## junction between Si0.25Ge0.6875Sn0.0625 and Si0.875Ge0.125, strained to Ge (001)
ML-HSE06 with spin–orbit coupling results
remark: this method failed a lab check
conduction band offset ΔEc (positive if lower in Si0.25Ge0.6875Sn0.0625): -0.69 eV

## KNb3O8 (potassium triniobate) [Pmma, no. 51]
ML-DFT (r2SCAN) results
εs: 25.0